AsCrCl6 (I-42d) | ML-r²SCAN+U+rVV10 shifted to the HSE06 gap | α at 589 nm (direct transitions only): 0.0 per μm
Fe2AsP7H20Se32 (P-1) | ML-r²SCAN+U+rVV10 shifted to the HSE06 gap | α at 589 nm (direct transitions only): 0.2 per μm
Mg₂O₄Pd (Fd3̄m) | ML-r²SCAN+U shifted to the HSE06 gap | α at 589 nm (direct transitions only): 0.0 per μm
BaMg₃N₆SiW (C2/m) | ML-r²SCAN shifted to the HSE06 gap | α at 589 nm (direct transitions only): 0.0 per μm